Estimated by a model fitted to DFT

{"compound": "P63/mmc Cr2AlC(0001) on I-42m Zr3GeO8(101)", "method": "ML-estimated r²SCAN+rVV10", "remark": "this method failed a lab check: work of separation", "work of separation W_sep [J/m²]": 2.55}
{"compound": "PdSb2(111) [Pa-3] covered by Cu3Al(100) [Pmmn]", "method": "ML-estimated r²SCAN+rVV10", "work of separation W_sep [J/m²]": 2.33}
{"compound": "LaPt2(110) [Fd-3m] covered by Ti(0001) [P6_3/mmc]", "method": "ML-estimated r²SCAN+rVV10", "work of separation W_sep [J/m²]": 4.01}
{"compound": "P4/mmm TiAl(001) on Fd-3m LaNi2(111)", "method": "ML-estimated r²SCAN+rVV10", "work of separation W_sep [J/m²]": 2.66}
{"compound": "DyH2(111) [Fm-3m] covered by YCo5(0001) [P6/mmm]", "method": "ML-estimated r²SCAN+rVV10", "work of separation W_sep [J/m²]": 2.64}
{"compound": "Al(111) [Fm-3m] covered by Ti3Al(0001) [P6_3/mmc]", "method": "ML-estimated r²SCAN+rVV10", "work of separation W_sep [J/m²]": 3.8}
{"compound": "Pm-3m Cu3Au(111) on Fd-3m LaRu2(111)", "method": "ML-estimated r²SCAN+rVV10", "work of separation W_sep [J/m²]": 2.63}
{"compound": "Ge(111) [Fd-3m] covered by CoPt(101) [P4/mmm]", "method": "ML-estimated r²SCAN+rVV10", "remark": "this method failed a lab check: work of separation", "work of separation W_sep [J/m²]": 2.45}
{"compound": "Lu2Ti2O7(100) [Fd-3m] covered by WB(001) [I4_1/amd]", "method": "ML-estimated r²SCAN+rVV10", "remark": "this method failed a lab check: work of separation", "work of separation W_sep [J/m²]": 1.16}
{"compound": "I-4 Zr3Te(110) on P63/mcm Sc5Si3(10-10)", "method": "ML-estimated r²SCAN+rVV10", "work of separation W_sep [J/m²]": 3.3}
{"compound": "P63/mmc AlTi4N3(0001) on Fm-3m TiN(100)", "method": "ML-estimated r²SCAN+rVV10", "work of separation W_sep [J/m²]": 3.15}
{"compound": "P42/mnm CoGa3(111) on I4/mmm WSi2(110)", "method": "ML-estimated r²SCAN+rVV10", "work of separation W_sep [J/m²]": 2.74}
{"compound": "CaWO4(101) [I4_1/a] covered by Ag3Sn(100) [Pmmn]", "method": "ML-estimated r²SCAN+rVV10", "remark": "this method failed a lab check: work of separation", "work of separation W_sep [J/m²]": 0.49}
{"compound": "Nb2AlC(0001) [P6_3/mmc] covered by ScTe(10-10) [P6_3/mmc]", "method": "ML-estimated r²SCAN+rVV10", "work of separation W_sep [J/m²]": 1.59}
{"compound": "Sc2C(10-10) [P-3m1] covered by LaPd3(111) [Pm-3m]", "method": "ML-estimated r²SCAN+rVV10", "work of separation W_sep [J/m²]": 2.37}
{"compound": "TlAgTe(001) [Pnma] covered by Ni2Si(101) [Pnma]", "method": "ML-estimated r²SCAN+rVV10", "remark": "this method failed a lab check: work of separation", "work of separation W_sep [J/m²]": 1.72}
{"compound": "KPrO2(10-14) [R-3m] covered by In(110) [I4/mmm]", "method": "ML-estimated r²SCAN+rVV10", "remark": "this method failed a lab check: work of separation", "work of separation W_sep [J/m²]": 0.55}
{"compound": "Bi2MoO6(100) [Pca2_1] covered by LaZn5(10-10) [P6/mmm]", "method": "ML-estimated r²SCAN+rVV10", "remark": "this method failed a lab check: work of separation", "work of separation W_sep [J/m²]": 2.35}
{"compound": "Cmcm BaCu4S3(010) on Fm-3m CeO2(111)", "method": "ML-estimated r²SCAN+rVV10", "work of separation W_sep [J/m²]": 0.62}
{"compound": "P63/mcm Ti5Si3(10-10) on Pm-3m Ti3AlC(110)", "method": "ML-estimated r²SCAN+rVV10", "work of separation W_sep [J/m²]": 5.05}
{"compound": "ZrB2(10-11) [P6/mmm] covered by MoSi2(110) [I4/mmm]", "method": "ML-estimated r²SCAN+rVV10", "work of separation W_sep [J/m²]": 3.63}
{"compound": "ZnGa2S4(100) [I-4] covered by Nb3Au(100) [Pm-3n]", "method": "ML-estimated r²SCAN+rVV10", "remark": "this method failed a lab check: work of separation", "work of separation W_sep [J/m²]": 2.36}
{"compound": "Be(0001) on IrO2(110) (rutile structure)", "method": "ML-estimated r²SCAN+rVV10", "remark": "this method has passed no lab check, and failed one on pairs that react", "work of separation W_sep [J/m²]": 3.62}
{"compound": "CrB(021) [Cmcm] covered by TaN(10-10) [P-62m]", "method": "ML-estimated r²SCAN+rVV10", "work of separation W_sep [J/m²]": 5.32}